amorphous Si45Hf44Ta11 oxynitride with 50% N / ML-r2SCAN+rVV10 (remark: a learned potential made the glass) / modulus of elasticity: 150 GPa
Sr$_{2}$SnSb$_{2}$ (P4/mbm) / ML-r2SCAN+rVV10 / ħω_p: 3.1 eV
Ba14La35MnSb3P14 (R3m) / ML-r2SCAN+rVV10 / ΔE$_{f}$: -0.9 eV per atom
crystalline Fe$_{3}$AlN$_{4}$/HfO$_{2}$ interface / ML-r2SCAN meta-GGA (remark: a learned potential made the glass) / work of separation W$_{sep}$ without relaxation: 2.3 J/m²
rhombohedral SrCN$_{2}$(11$\bar{2}$0) on hexagonal ZnO(11$\bar{2}$0), fit 2 / ML-r2SCAN+rVV10 (remark: this method failed a lab check) / interfacial work of separation: 1.0 J/m²
orthorhombic GeS(100)/tetragonal CuGaS$_{2}$(110) / ML-r2SCAN+rVV10 with HSE06 band edges / valence-band offset (GeS minus CuGaS$_{2}$): 0.2 eV
LuYGaSbO$_{7}$ (P4$_{1}$22), T = 300 K / ML-r2SCAN meta-GGA / lattice thermal conductivity without isotope scattering: 5 W/(m K)
Hg0.3125Zn0.6875S0.1875Se0.8125/In0.0625Al0.9375P0.5625Sb0.4375 on GaAs(001) / ML-HSE06 + spin-orbit coupling (remark: this method failed a lab check) / valence-band offset (Hg$_{0.3125}$Zn$_{0.6875}$S$_{0.1875}$Se$_{0.8125}$ minus In$_{0.0625}$Al$_{0.9375}$P$_{0.5625}$Sb$_{0.4375}$): -0.8 eV